{"compound": "Li5NCl2", "space_group": "R-3m, No. 166", "method": "ML-r2SCAN meta-GGA", "largest ωLO among the polar modes [1/cm]": 678}
{"compound": "Ba2Mg2Ag2Bi3Sb", "space_group": "R-3m, No. 166", "method": "ML-r2SCAN+rVV10", "imaginary dielectric function ε2 (interband only) at 5 eV": 6.45}